Task: estimate the ML-HSE06 with spin-orbit coupling result for monoclinic K₂GaAs₂ in P2₁/c, no. 14.
Answer: estimated band gap 1.67 eV

Q: What does ML-hybrid DFT (HSE06) give for AgTaO2F2 in P21/m?
A: The estimated band gap is 4.31 eV.

Task: estimate the ML-hybrid DFT (HSE06) result for KYSe2 in R-3m.
Answer: estimated band gap 2.80 eV

Task: estimate the ML-hybrid DFT (HSE06) result for wurtzite-stannite Ag₂HgSnS₄.
Answer: estimated band gap 1.00 eV

Q: What does ML-hybrid DFT (HSE06) give for trigonal MgSn₃Nb₂O₉ in P3c1, no. 158?
A: The estimated band gap is 2.68 eV.

Task: estimate the ML-hybrid DFT (HSE06) result for Hg2VO3(AsO4) in Cm.
Answer: estimated band gap 3.09 eV

Q: What does ML-hybrid DFT (HSE06) give for Cs2Rb2Co3Cl10 in Pnma?
A: The estimated band gap is 4.36 eV.

Q: What does ML-DD-r²SCANH give for monoclinic Hg₂Al₂O₅ in Cc, no. 9?
A: The estimated band gap is 3.07 eV.

Q: What does ML-hybrid DFT (HSE06) give for monoclinic KSrY(BO₃)₂ in P2₁/m, no. 11?
A: The estimated band gap is 5.81 eV.

Q: What does ML-hybrid DFT (HSE06) give for orthorhombic Hf₂O(AsO₄)₂ in Cmce, no. 64?
A: The estimated band gap is 6.12 eV.

Task: estimate the ML-hybrid DFT (HSE06) result for monoclinic Rb₂RuCl₂F₄ in C2/m, no. 12.
Answer: estimated band gap 2.34 eV

Q: What does ML-hybrid DFT (HSE06) give for Cu4AsSe3 in Cc?
A: The estimated band gap is 0.00 eV.

Q: What does an ML model of an optimally tuned hybrid with spin-orbit coupling give for rhombohedral La₄C₉ in R3c, no. 161?
A: The estimated band gap is 1.45 eV.

Q: What does ML-hybrid DFT (HSE06) give for Ti2Nb3Co4CuSi5 in I-4m2?
A: The estimated band gap is 1.01 eV.

Q: What does ML-hybrid DFT (HSE06) give for monoclinic AgZn₂GaSe₄ in Cm, no. 8?
A: The estimated band gap is 0.87 eV.

Q: What does ML-hybrid DFT (HSE06) give for In7AlSb4As4 in P1?
A: The estimated band gap is 0.59 eV.

Q: What does ML-hybrid DFT (HSE06) give for monoclinic Gd₃MnO₈ in P2₁, no. 4?
A: The estimated band gap is 1.47 eV.

Q: What does ML-hybrid DFT (HSE06) give for triclinic CuHSbO₄·H₂O in P1̄, no. 2?
A: The estimated band gap is 4.02 eV.

Q: What does ML-hybrid DFT (HSE06) give for orthorhombic ZnCaSi₂O₆ in Amm2, no. 38?
A: The estimated band gap is 5.81 eV.

Q: What does ML-hybrid DFT (HSE06) give for orthorhombic CsRbS₃ in Cmc2₁, no. 36?
A: The estimated band gap is 2.48 eV.

Task: estimate the ML-hybrid DFT (HSE06) result for monoclinic HfGeS₄ in C2/m, no. 12.
Answer: estimated band gap 1.32 eV

Task: estimate the ML-G0W0 with spin-orbit coupling result for orthorhombic RaLaScS₃ in Cmcm, no. 63.
Answer: estimated band gap 0.31 eV

Task: estimate the ML-hybrid DFT (HSE06) result for hexagonal potassium yttrium polyphosphate in P6₃/m, no. 176.
Answer: estimated band gap 7.54 eV

Task: estimate the ML-hybrid DFT (HSE06) result for HfTe3 in Cmcm.
Answer: estimated band gap 0.00 eV

Task: estimate the ML-hybrid DFT (HSE06) result for CaF3 in F-43m.
Answer: estimated band gap 3.14 eV

Task: estimate the ML-hybrid DFT (HSE06) result for orthorhombic Ga₅P₃O₃ in Pmm2, no. 25.
Answer: estimated band gap 1.84 eV

Q: What does an ML model of an optimally tuned hybrid with spin-orbit coupling give for Al4SiPt2N6O8 in Aea2?
A: The estimated band gap is 2.99 eV.

Task: estimate the ML-hybrid DFT (HSE06) result for monoclinic Co₂HgGeTe₃S in Cm, no. 8.
Answer: estimated band gap 0.58 eV

Q: What does ML-hybrid DFT (HSE06) give for rhombohedral Sb₆As₂Se₁₁ in R3̄m, no. 166?
A: The estimated band gap is 0.33 eV.

Q: What does ML-hybrid DFT (HSE06) give for tetragonal vanadium pentoxide in P4/nmm, no. 129?
A: The estimated band gap is 2.39 eV.

Task: estimate the ML-hybrid DFT (HSE06) result for CaH2SCl2 in Cmc21.
Answer: estimated band gap 5.98 eV

Q: What does ML-hybrid DFT (HSE06) give for monoclinic La₃GaTe₂ in C2/m, no. 12?
A: The estimated band gap is 0.00 eV.